hexagonal tungsten mononitride (0001)/cubic gallium phosphide (110) interface by ML-r2SCAN+rVV10 with HSE06 band edges (remark: this method failed a lab check) -> E_c − E_F at the interface 0.9 eV
cubic copper (100)/orthorhombic lanthanum yttrium oxide (100) interface, lattice match 2 by ML-r2SCAN+rVV10 with HSE06 band edges (remark: this method failed a lab check) -> E_c − E_F at the interface 2.8 eV